# Properties predicted by machine learning (not first-principles results)

crystal & space group & functional & ħω_p [eV] \\
\hline
hexagonal La5Ge3 & P63/mcm, No. 193 & ML-r2SCAN meta-GGA & 1.67 \\
rutile palladium(IV) oxide & - & ML-r2SCAN meta-GGA & 2.53 \\